1. In2CrF4 (indium chromium fluoride) [P-1, No. 2]: ML-r²SCAN magnon bandwidth W 22.0 meV